| formula | functional | remark | hole barrier from the first layer into the second [eV] |
|---|---|---|---|
| In0.5Ga0.5As/In0.1875Ga0.8125Sb on GaAs(001) | ML-HSE06 + spin-orbit coupling | this method failed a lab check | -1.03 |
| junction between ZnTe0.5625S0.4375 and gallium phosphide grown on GaAs(110) | ML-HSE06 + spin-orbit coupling | this method failed a lab check | 0.01 |
| junction between InP0.875As0.125 and Ga0.625In0.375As grown on In0.875Al0.125As(001) | ML-HSE06 + spin-orbit coupling | this method failed a lab check | -0.42 |
| junction between Cd0.5625Zn0.4375Se and In0.375Al0.625As0.875Sb0.125 grown on Zn0.03Cd0.97S(001) | ML-HSE06 + spin-orbit coupling | this method failed a lab check | -0.78 |
| Si/Si0.75Ge0.25 on Ge(001) | ML-HSE06 + spin-orbit coupling | this method failed a lab check | -0.12 |
| junction between Mg0.3125Zn0.6875Se and Mg0.875Cd0.125Se grown on GaAs0.5625P0.4375(001) | ML-HSE06 + spin-orbit coupling | this method failed a lab check | 0.38 |
| In0.125Ga0.875As0.1875Sb0.8125/In0.0625Ga0.9375As0.25Sb0.75 on GaSb(001) | ML-HSE06 + spin-orbit coupling | this method failed a lab check | 0.00 |
| junction between AlP0.125As0.875 and Hg0.1875Zn0.8125Se0.875Te0.125 grown on Zn0.6875Cd0.3125Se(001) | ML-HSE06 + spin-orbit coupling | this method failed a lab check | 0.08 |
| junction between gallium arsenide and Al0.375In0.625P grown on InP(001) | ML-HSE06 + spin-orbit coupling | this method failed a lab check | 0.68 |
| junction between GaSb0.25As0.75 and In0.9375Ga0.0625As0.25P0.75 grown on GaAs(001) | ML-HSE06 + spin-orbit coupling | this method failed a lab check | 0.49 |
| junction between Zn0.125Cd0.6875Mg0.1875S and In0.1875Al0.75Ga0.0625P grown on GaAs(001) | ML-HSE06 + spin-orbit coupling | this method failed a lab check | -0.88 |
| junction between In0.375Al0.4375Ga0.1875Sb and aluminum antimonide grown on In0.125Al0.875Sb(001) | ML-HSE06 + spin-orbit coupling | this method failed a lab check | 0.30 |
| GaAs0.8125P0.1875/In0.1875Al0.625Ga0.1875P on GaP(001) | ML-HSE06 + spin-orbit coupling | this method failed a lab check | 0.88 |
| junction between AlP0.625As0.375 and indium arsenide grown on Ge(001) | ML-HSE06 + spin-orbit coupling | this method failed a lab check | -1.03 |
| Si0.25Ge0.75/In0.9375Al0.0625As on ZnSe(001) | ML-HSE06 + spin-orbit coupling | this method failed a lab check | 0.10 |
| junction between gallium arsenide and Zn0.6875Mg0.3125S0.3125Se0.6875 grown on GaAs(001) | ML-HSE06 + spin-orbit coupling | this method failed a lab check | 1.33 |
| Mg0.25Cd0.75O/In0.125Al0.875N on GaN(0001) | ML-HSE06 + spin-orbit coupling | this method failed a lab check | 0.50 |
| junction between InP0.125As0.875 and In0.125Ga0.875As0.125Sb0.875 grown on InSb(001) | ML-HSE06 + spin-orbit coupling | this method failed a lab check | -0.41 |
| junction between silicon and Ge0.84375Si0.15625 grown on Ge(110) | ML-HSE06 + spin-orbit coupling | this method failed a lab check | -0.47 |
| junction between gallium arsenide and Si0.09375Ge0.8125Sn0.09375 grown on InP(110) | ML-HSE06 + spin-orbit coupling | this method failed a lab check | -0.50 |
| junction between In0.5Al0.5As0.5625P0.4375 and gallium antimonide grown on InAs(001) | ML-HSE06 + spin-orbit coupling | this method failed a lab check | -0.82 |
| In0.4375Ga0.5625As/GaSb on GaSb(001) | ML-HSE06 + spin-orbit coupling | this method failed a lab check | -0.36 |
| junction between ZnTe0.3125Se0.6875 and germanium grown on InP(001) | ML-HSE06 + spin-orbit coupling | this method failed a lab check | -1.09 |
| junction between In0.3125Ga0.6875As0.6875Sb0.3125 and Al0.0625Ga0.9375As0.3125Sb0.6875 grown on GaSb(110) | ML-HSE06 + spin-orbit coupling | this method failed a lab check | -0.13 |
| junction between ZnS0.375Se0.25Te0.375 and In0.0625Ga0.9375As0.4375P0.5625 grown on AlAs(001) | ML-HSE06 + spin-orbit coupling | this method failed a lab check | -0.28 |
| junction between Al0.125In0.875As and Cd0.875Hg0.125S grown on GaSb(110) | ML-HSE06 + spin-orbit coupling | this method failed a lab check | 1.05 |
| junction between In0.5Ga0.5As0.9375Sb0.0625 and gallium arsenide grown on In0.375Al0.625As(001) | ML-HSE06 + spin-orbit coupling | this method failed a lab check | 0.02 |
| junction between tin and GaSb0.4375P0.5625 grown on Ge(110) | ML-HSE06 + spin-orbit coupling | this method failed a lab check | 0.44 |
| junction between Ga0.1875In0.8125As and Ga0.125Al0.875Sb grown on GaSb(001) | ML-HSE06 + spin-orbit coupling | this method failed a lab check | -0.18 |
| junction between Ge0.96875Si0.03125 and Si0.0625Ge0.90625Sn0.03125 grown on Si(110) | ML-HSE06 + spin-orbit coupling | this method failed a lab check | -0.04 |
| junction between germanium and Si0.53125Ge0.40625Sn0.0625 grown on Ge(001) | ML-HSE06 + spin-orbit coupling | this method failed a lab check | 0.29 |
| junction between Mg0.0625Cd0.9375S and Cd0.5Zn0.5Se grown on InP(110) | ML-HSE06 + spin-orbit coupling | this method failed a lab check | -0.58 |